At the ML-r²SCAN level, Li2Co5GeB2 in P4/mbm shows a lowest plasma frequency ωp of 2.25 eV.
According to ML-r2SCAN+U, LaFeTi2O7 in #14 has a ΔE to next VB (same spin) of 0.000 eV.